In place of calculations or measurements, all entries below give a machine-learned model's estimate of what the named method would yield. Some random noise has been added.

The short answer is that the estimated r²SCAN segregation energy (dopant energy at the best interface site minus that inside the semiconductor) for interstitial Zn at the interface of Os (hcp) on Si (001) (remark: an idealized interface) is -1.5 eV.
We consider the interface between Tl (0001) and TiC (001) containing N impurities at 1.1e15 cm⁻² (remark: not checked against measurements), for which the estimated r²SCAN relaxed work of separation is 0.5 J/m².
Q: What is the estimated HSE binding energy (isolated defects minus complex) for neutral defects for the Ba-Na pair (Ba$_{Al}$–Na$_{i}$) in alpha-alumina? A: about 6.5 eV.
Estimated HSE binding energy Eb (neutral defects, positive = bound) for Ti on Zn's site next to interstitial Mn in wurtzite ZnO (P63mc): about 0.5 eV.
Estimated HSE | the Cr interstitial trapped by the vacancy-dopant cluster Si4V in diamond-cubic Ge (Fd-3m) | trap binding energy (last interstitial only, all species neutral, positive if trapped) | 3.9 eV
If you need the pairing energy for neutral pair from neutral constituents (energy released on pairing) for the Hf–Zn complex (Hf$_\text{Si}$–Zn$_\text{i}$) in β-Si$_{3}$N$_{4}$, estimated HSE gives 0.90 eV.
For the dopant-decorated vacancy Sn3AlV in Si (silicon), the total association energy (energy released when the vacancy and all dopants come together, all species neutral) expected from estimated HSE is 3.5 eV.
Question: For an overlayer of Ga (010) on WSi2 (001) with O at 1.20 monolayer coverage at the buried interface (remark: this method has passed no lab check, and failed one on pairs that react), what is the relaxed work of separation (impurity left on the energetically preferred surface) in estimated r2SCAN+rVV10? Answer: 1.0 J/m².
Estimated HSE | a C–Li defect pair (C(i)–Li(Si)) in Si | binding energy (positive if they attract) (between neutral defects) | 3.6 eV
With exchange and correlation described by estimated HSE, the association energy (energy cost of separating the pair) for neutral pair from neutral constituents for a complex of a H interstitial and Si incorporated on the O sublattice in InGaZnO4 (P2/m, #10, chemically ordered alloy) is 1.15 eV.
For a system consisting of Cd (0001)/LiNbO3 (11-20) with B at an areal density of 3.7 nm^-2 between film and substrate (remark: not checked against measurements), the estimated r²SCAN work of adhesion (energy per area to part the interface into relaxed surfaces, leaving the impurity where the energy is lower) is about 0.31 J/m².
Turning to a dopant-vacancy complex of composition Sn2Se2V in silicon (remark: all defects neutral), the estimated HSE overall binding energy amounts to 6.7 eV.
Note that the estimated HSE E_bind (positive = bound) for neutral pair from neutral constituents for In on Si's site next to Na on Ge's site in zinc-blende SiGe (F-43m, an ordered alloy) is 0.8 eV.
What does estimated r²SCAN give for the segregation energy (energy change on moving the dopant from inside the semiconductor to its most stable interface site) of the TiSi2 (C54)/Ge (001) interface with Pt at an interstitial site (remark: an idealized interface)? -3.1 eV.
Result for the Cl-C pair (Cl_i–C_Ge) in α-germanium, estimated HSE level, complex binding energy (positive = bound) for neutral defects: 0.4 eV.
Entry for the vanadium interstitial at the boundary between Si (001) and a film of AuAl2 (fluorite type) (remark: an idealized interface): estimated r²SCAN best-site segregation energy (interface minus semiconductor interior) = about -2.3 eV.
Applied to interstitial Ti at an interface site in the Al2Si2O7/Ge (001) stack (remark: an idealized interface; a learned potential made the glass), estimated r²SCAN gives the interface segregation energy (referenced to the dopant inside the semiconductor, negative if the best interface site attracts it) as about -5.48 eV.
